Machine-learning estimates (not simulated directly):

ML-DFT-r2SCAN run on Cs3Rh2H9 (P63/mmc), neutral Rh vacancy, Rh-rich finished: formation energy = 2.06 eV